Al4In6Mo2W3 (P6/mmm) was studied in ML-r2SCAN, where its phonon-limited resistivity at 300 K equals 37.7 μΩ cm.
Al3 Mn1 Sc3 Si2 (I41/amd, no. 141) was studied in ML-r2SCAN, where its phonon-limited resistivity at 300 K equals 69 μΩ cm.
Ge3 N1 Th5 (R3m, no. 160) was studied in ML-r2SCAN, where its phonon-limited resistivity at 300 K equals 100 μΩ cm.
OsO2 (P42/mnm) was studied in ML-PBEsol with spin–orbit coupling, where its phonon-limited resistivity at 300 K equals 15.0 μΩ cm.
Within ML-PBEsol with spin–orbit coupling, Ni3 Si1 W2 (I-4m2, no. 119) is found to have a phonon-limited resistivity at 300 K of 54 μΩ cm.
Within ML-PBEsol with spin–orbit coupling, Mg3PtAu2 (P4/mmm) is found to have a phonon-limited resistivity at 300 K of 6.5 μΩ cm.
Ag1 Al4 Np3 Pd7 Rh24 (P4/mmm, no. 123) was studied in ML-r2SCAN, where its phonon-limited resistivity at 300 K equals 33.9 μΩ cm.
Al3 Er1 Ni1 Zn1 (P-6m2, no. 187) was studied in ML-r2SCAN, where its phonon-limited resistivity at 300 K equals 17.4 μΩ cm.
Within ML-PBEsol with spin–orbit coupling, Pt1 Si3 Y1 (I4mm, no. 107) is found to have a phonon-limited resistivity at 300 K of 24.6 μΩ cm.
Within ML-r2SCAN, CaRhSn2 (Cmcm) is found to have a phonon-limited resistivity at 300 K of 19.5 μΩ cm.
Within ML-r2SCAN, B2 Fe3 Mn2 (C2/c, no. 15) is found to have a phonon-limited resistivity at 300 K of 52 μΩ cm.
Within ML-r2SCAN, As1 Sc4 Se3 (Cmmm, no. 65) is found to have a phonon-limited resistivity at 300 K of 32.9 μΩ cm.
B2 Fe8 Hf21 Pt21 Ti2 (I4/mmm, no. 139) was studied in ML-r2SCAN, where its phonon-limited resistivity at 300 K equals 41.1 μΩ cm.
Within ML-PBEsol, Re1 V1 (Pca21, no. 29) is found to have a phonon-limited resistivity at 300 K of 10.7 μΩ cm.
PtBi2 (C2/m) was studied in ML-r2SCAN, where its phonon-limited resistivity at 300 K equals 33.0 μΩ cm.
Within ML-PBEsol, As1 Pb9 S17 Ta6 Th5 (R3m, no. 160) is found to have a phonon-limited resistivity at 300 K of 65 μΩ cm.